monoclinic Cs$_5$NpO$_5$ [C2/m] by ML-HSE -> estimated band gap 2.1 eV
Ca6Al2Sb [Immm] by ML-HSE -> estimated band gap 0.0 eV